formula & symmetry & case & method & result \\
\hline
Y$_4$Cu$_3$ & I4/mmm, No. 139 & - & ML-r²SCAN & modulus of hydrostatic compression 63 GPa \\
V4InSc & P-6 & - & ML-r²SCAN & interband part of Im ε(ω) at a photon energy of 0.5 eV 52 \\
W2Co21Si6 & Fm-3m & - & ML-r²SCAN & saturation magnetization 0.88 T \\
In$_2$IrMg & Cmcm, No. 63 & - & ML-r²SCAN & transverse sound velocity 1.7 km s⁻¹ \\
tantalum pentachloride (TaCl$_5$) & P$\bar{1}$, No. 2 & - & ML-r2SCAN+rVV10 & estimated direct gap E$_g$^dir 3.1 eV \\
silver arsenide (Ag$_3$As) & Pm$\bar{3}$m, No. 221 & - & ML-r²SCAN & atomic volume 18 Å3/atom \\
BaSiN$_2$ & I$\bar{4}$2d, No. 122 & - & ML-r2SCAN shifted to the HSE06 gap & refractive index at a wavelength of 589 nm 2.3 \\
Tc$_2$Sc & P6$_3$/mmc, No. 194 & - & ML-r²SCAN & bulk resistivity times mean free path along the axis where the product is largest 11 ×10⁻¹⁶ Ω m² \\
Zn$_3$BaGe$_2$ & C2/m, No. 12 & - & ML-r²SCAN & ω$_p$,min 2.0 eV \\
W$_{10}$Os$_{15}$Ni$_3$Cu$_2$Al$_{10}$ & C222$_1$, No. 20 & - & ML-r²SCAN & 450 nm reflectance 53 % \\
Sn$_2$Ag$_3$Cu$_3$Y$_3$La$_{13}$ & P4mm, No. 99 & - & ML-r²SCAN & ratio of bulk to shear moduli (K/G) 2.2 \\
AgCaInO3 & Cmcm & - & ML-r2SCAN + SOC & conduction band spin splitting parameter α$_c$ 0.000 eV Å \\
Pr2HfIr & P4/nmm & - & ML-r²SCAN & E-modulus 66 GPa \\
MgTlCsF$_4$ & P2$_1$/m, No. 11 & - & ML-r2SCAN + SOC & valence-band spin-splitting constant 0.000 eV Å \\
In$_2$Al$_2$Se$_3$S$_3$ & P1, No. 1 & - & ML-r2SCAN shifted to the HSE06 gap & long-wavelength index of refraction 2.4 \\
H$_3$Pd$_3$GeSi$_2$ & P$\bar{6}$2m, No. 189 & - & ML-r²SCAN & elastic stiffness C33 140 GPa \\
MnNbS & C2/m, No. 12 & - & ML-r²SCAN & reflectance at the dip 47 % \\
AgMoO3F & P21/m & - & ML-r²SCAN & dimensionless Fröhlich coupling strength for electrons 4 \\
CaMgIn2Ga & I4/mcm & - & ML-r²SCAN & perceptual lightness L* 84 \\
Ga$_5$Ir$_3$Ba$_2$ & F$\bar{4}$3m, No. 216 & - & ML-r²SCAN & mean imaginary dielectric constant ε₂ due to interband transitions at wavelengths of 800 to 2500 nm 34 \\
Na2Cu2Hg3 & I4/mmm & - & ML-r2SCAN+rVV10 & magnetic moment per atom 0.00 μ_B/atom \\
RhPdIr$_4$Zn$_6$Y$_6$ & P4$_1$, No. 76 & - & ML-r²SCAN & 450 nm reflectance 54 % \\
IrCa$_2$SbO$_6$ & P2$_1$/c, No. 14 & calculated at 300 K & ML-r2SCAN+U & wavenumber below which vibrational modes carry 50% of the heat current 71 cm^-1 \\
AgCaPO4 & P21/c & (010) surface & ML-r²SCAN & estimated surface gap 2.5 eV \\